Q: What does ML-r2SCAN meta-GGA give for CsCe2(PO4)3 (C2)?
A: The bulk modulus is 76 GPa.

Task: estimate the ML-r2SCAN meta-GGA result for Rb6Ge8Pb3S22 (P-1).
Answer: bulk modulus 17.7 GPa

Q: What does ML-r2SCAN with hybrid band edges give for 4H-SiC covered by a-Zn0.9Ta0.1O1.15 (remark: a learned potential made the glass; this method failed a lab check)?
A: The electron barrier is -1.51 eV.

Q: What does ML-r2SCAN meta-GGA give for SrNb15N20 (Cm)?
A: The predicted band gap is 0.00 eV.

Q: What does ML-HSE06 on a learned potential's paths give for Ge migration by the vacancy mechanism in KCdGeP2 (P-1) (charge: 3, path: the easiest)?
A: The migration barrier is 1.08 eV.

Q: What does ML-HSE06 on a learned potential's paths give for O vacancy diffusion in Zr3TiO8 (P-1) (ion charge: -2, path: the easiest)?
A: The migration barrier is 0.73 eV.

Task: estimate the ML-r2SCAN+rVV10 with HSE06 band edges result for Cmcm ScSi(010) on Imma MgB7(011) (remark: this method failed a lab check).
Answer: electron barrier 1.10 eV

Q: What does ML-r2SCAN meta-GGA give for the (01-13) surface of VTe6Cu6HS2 (P3m1)?
A: The surface energy is 0.24 J/m².

Q: What does ML-r2SCAN meta-GGA give for Y2ScZrO5N (P31m) (at 300 K)?
A: The isotopically pure lattice thermal conductivity is 8.2 W/(m K).

Task: estimate the ML-HSE06 hybrid DFT result for interstitial H in Sr2Bi2O7 (Imma) (remark: further charges may be stable).
Answer: transition level above valence band (+1/0) 1.69 eV

Task: estimate the ML-r2SCAN meta-GGA result for melt-quenched amorphous magnesium tantalum tellurium oxide (Mg0.64Ta0.2Te0.16O1.46) (remark: a learned potential made the glass).
Answer: formation energy -2.66 eV/atom

Q: What does ML-r2SCAN+rVV10 give for Fm-3m Cu(100) on Fm-3m HgPo(110) (remark: this method failed a lab check)?
A: The work of separation is 1.86 J/m².